# Machine-learning estimates for possibly hypothetical materials (not calculations)

- Pb2VTe3F2 in #62: ML-r²SCAN shifted to the HSE06 gap refractive index at 589 nm 4.0
- CsK3F4 in C2/c: ML-r²SCAN+rVV10 universal anisotropy index 0.3
- La2Zn2Ga in #65: ML-DFT-r2SCAN elastic constant (C66) 28 GPa
- Ti2Ni12P7 in #174: ML-DFT-r2SCAN elastic constant (C11) 308 GPa
- C13H18ClNS in P-1: ML-r²SCAN + spin-orbit coupling conduction spin splitting coefficient α 0.000 eV Å
- PdCuBi in Cmcm: ML-DFT-r2SCAN absorption of a small sphere in water (400 to 700 nm) 16 μm²/μm³
- Zr8Ga2Ge3W2C in P-3m1: ML-DFT-r2SCAN interband ε2 (1.25 eV) 27
- ordered Ba0.25Sr0.75Al2Ag in #160: ML-DFT-r2SCAN absorption of a small sphere in water (700 to 1350 nm) 5.5 μm²/μm³